Machine-learning estimates for real and hypothetical materials (not calculations)

| Formula | Symmetry | Case | Theory | Remark | Result |
|---|---|---|---|---|---|
| ThCo2Sn2 | P4/nmm | - | ML-r²SCAN | - | Debye velocity 2.25 km s⁻¹ |
| F8Tl2U | I4/mmm, no. 139 | - | ML-r2SCAN + spin-orbit coupling | - | conduction band spin-splitting energy 0.0 meV |
| AgPtGaS4 | Imma | - | ML-r2SCAN shifted to the HSE06 gap | - | static refractive index n(0) 3.14 |
| CsMgPuS3 | Cmcm | - | ML-r2SCAN+rVV10 | - | volumetric mass density 4.81 g/cm^3 |
| Al8FeNi7Sc28ThZn14 | P21/c, no. 14 | - | ML-r²SCAN | - | elastic constant C11 152 GPa |
| orthorhombic SrCaSn(100) with an inverse perovskite Ti3InN(100) overlayer | - | - | ML-r2SCAN+rVV10 with HSE06 band edges | this method failed a lab check | hole barrier height 0.33 eV |
| Hf5Sc2Ag3Ir10 | P-3 | - | ML-r²SCAN | - | density of states at the Fermi level with spin-orbit coupling 0.277 per eV per atom |
| Pd2CuZn3 | P4/mmm | - | ML-r²SCAN | - | ε″ (interband, 3 eV) 7.07 |
| La4CdOS6 | P63mc | - | ML-r2SCAN and HSE06 | - | peak electromechanical coupling k² of the shear thickness mode 3.7 % |
| Ba4NiZn3 | Pmmm | - | ML-r²SCAN | - | density of states at the Fermi level with spin-orbit coupling 0.80 per eV per atom |
| Li2ScF6 | P21/c | at 300 K | ML-r2SCAN+U | - | frequency at 50% cumulative lattice thermal conductivity 68.4 cm^-1 |
| Co2FeSn4Yb | Fm-3m, no. 225 | - | ML-r²SCAN | - | logarithmic derivative of the magnetic moment with respect to volume 1.25 |